Estimated by a model fitted to DFT

{"formula": "w-aluminum nitride", "case": "pair made of interstitial nitrogen and substitutional beryllium on the aluminum site (Nᵢ–Be_Al)", "xc": "estimated HSE06", "binding energy (positive if they attract) (Be_Al(-1) + N_i(+1) → Be_Al–N_i(0)) [eV]": 1.68}
{"formula": "rhombohedral LaAlO3", "sg": "R-3c", "case": "As on Al's site next to Ge on La's site", "xc": "ML-HSE06", "remark": "shallow levels aren't counted", "transition level above valence band (+1/-1) [eV]": 3.54}
{"formula": "3C-gallium phosphide", "case": "pair made of a nickel interstitial and a chromium interstitial (Niᵢ–Crᵢ)", "xc": "ML-predicted HSE06", "remark": "shallow levels aren't counted", "transition level above valence band (0/-1) [eV]": 2.22}
{"formula": "wurtzite zinc oxide", "case": "pair made of substitutional rhenium on the zinc site and substitutional gallium on the zinc site (Re_Zn–Ga_Zn)", "xc": "ML-predicted HSE06", "binding energy (positive if they attract) (between neutral defects) [eV]": -0.48}
{"formula": "beta-silicon nitride", "case": "pair made of substitutional tin on the silicon site and substitutional scandium on the silicon site (Sn_Si–Sc_Si)", "xc": "estimated HSE06", "binding energy (positive if they attract) (Sc_Si(0) + Sn_Si(0) → Sc_Si–Sn_Si(0)) [eV]": 0.05}
{"formula": "diamond cubic Si", "sg": "Fd-3m", "case": "Co on Si's site next to interstitial F", "xc": "estimated HSE06", "binding energy (positive if they attract) (between neutral defects) [eV]": 1.47}
{"formula": "rutile tin dioxide", "case": "pair made of a cobalt interstitial and substitutional aluminum on the tin site (Coᵢ–Al_Sn)", "xc": "estimated HSE06", "remark": "shallow levels aren't counted", "transition level above valence band (+1/0) [eV]": 2.7}
{"formula": "ceria (CeO2)", "sg": "Fm-3m", "case": "I on O's site next to Si on Ce's site", "xc": "ML-HSE06", "remark": "shallow levels aren't counted", "transition level below conduction band (+3/+1) [eV]": 2.6}
{"formula": "α-gallium nitride", "case": "pair made of interstitial gallium and a cobalt interstitial (Gaᵢ–Coᵢ)", "xc": "ML-estimated HSE06", "binding energy (positive if they attract) (between neutral defects) [eV]": 0.67}
{"formula": "m-zirconium dioxide", "case": "pair made of substitutional tungsten on the zirconium site and substitutional sulfur on the oxygen site (W_Zr–S_O)", "xc": "ML-HSE06", "binding energy (positive if they attract) (S_O(0) + W_Zr(+2) → S_O–W_Zr(+2)) [eV]": 0.42}
{"formula": "beta-silicon carbide", "case": "pair made of substitutional sulfur on the carbon site and substitutional oxygen on the silicon site (S_C–O_Si)", "xc": "ML-predicted HSE06", "binding energy (positive if they attract) (Fermi level at the valence band's top) [eV]": -0.2}
{"formula": "diamond-cubic germanium", "case": "pair made of a substitutional palladium atom and a substitutional chromium atom (Pd_Ge–Cr_Ge)", "xc": "ML-estimated HSE06", "binding energy (positive if they attract) (between neutral defects) [eV]": 0.52}
{"formula": "CuAu-I ordered In₀.₅Ga₀.₅As", "case": "pair made of substitutional zinc on the gallium site and substitutional cadmium on the gallium site (Zn_Ga–Cd_Ga), atomically ordered alloy", "xc": "surrogate HSE06", "remark": "shallow levels aren't counted", "transition level above valence band (-1/-2) [eV]": 0.24}
{"formula": "alpha-quartz silica", "case": "pair made of substitutional antimony on the silicon site and substitutional carbon on the oxygen site (Sb_Si–C_O)", "xc": "surrogate HSE06", "binding energy (positive if they attract) (Fermi level at the conduction band's bottom) [eV]": -0.38}
{"formula": "zinc-blende Si₀.₅Ge₀.₅", "case": "pair made of substitutional fluorine on the silicon site and substitutional carbon on the silicon site (F_Si–C_Si), atomically ordered alloy", "xc": "ML-estimated HSE06", "remark": "shallow levels aren't counted", "transition level above valence band (+1/0) [eV]": 0.66}
{"formula": "wurtzite BeO", "sg": "P63mc", "case": "B on Be's site next to Nb on Be's site", "xc": "ML-HSE06", "remark": "shallow levels aren't counted", "transition level above valence band (+1/0) [eV]": 6.26}
{"formula": "cubic yttria", "case": "pair made of substitutional lanthanum on the yttrium site and substitutional gallium on the yttrium site (La_Y–Ga_Y)", "xc": "surrogate HSE06", "remark": "shallow levels aren't counted", "transition level below conduction band (+1/0) [eV]": 4.94}
{"formula": "fluorite calcium fluoride", "case": "pair made of substitutional sulfur on the fluorine site and substitutional lithium on the calcium site (S_F–Li_Ca)", "xc": "ML-estimated HSE06", "remark": "shallow levels aren't counted", "transition level above valence band (+2/0) [eV]": 3.13}
{"formula": "α-aluminum oxide", "case": "pair made of a lithium interstitial and substitutional tantalum on the aluminum site (Liᵢ–Ta_Al)", "xc": "surrogate HSE06", "binding energy (positive if they attract) (Ta_Al(0) + Li_i(+1) → Ta_Al–Li_i(+1)) [eV]": 0.42}
{"formula": "zinc-blende gallium arsenide", "sg": "F4̄3m, #216", "case": "pair made of substitutional silicon on the arsenic site and substitutional silver on the gallium site (Si_As–Ag_Ga)", "xc": "estimated HSE06", "binding energy (positive if they attract) (between neutral defects) [eV]": 0.46}
{"formula": "zircon (ZrSiO₄)", "case": "pair made of substitutional barium on the silicon site and substitutional boron on the zirconium site (Ba_Si–B_Zr)", "xc": "ML-estimated HSE06", "binding energy (positive if they attract) (B_Zr(-1) + Ba_Si(-2) → B_Zr–Ba_Si(-3)) [eV]": 0.96}
{"formula": "monoclinic HfO2", "sg": "P21/c", "case": "interstitial Cu next to interstitial Ni", "xc": "surrogate HSE06", "remark": "shallow levels aren't counted", "transition level above valence band (-2/-3) [eV]": 5.63}
{"formula": "zinc-blende aluminum arsenide", "sg": "F4̄3m, #216", "case": "pair made of interstitial aluminum and substitutional zirconium on the aluminum site (Alᵢ–Zr_Al)", "xc": "surrogate HSE06", "binding energy (positive if they attract) (Zr_Al(+1) + Al_i(+3) → Zr_Al–Al_i(+4)) [eV]": -0.82}
{"formula": "beta-gallium(III) oxide", "sg": "C2/m, #12", "case": "pair made of a potassium interstitial and substitutional titanium on the gallium site (Kᵢ–Ti_Ga)", "xc": "ML-HSE06", "remark": "shallow levels aren't counted", "transition level above valence band (+2/+1) [eV]": 3.13}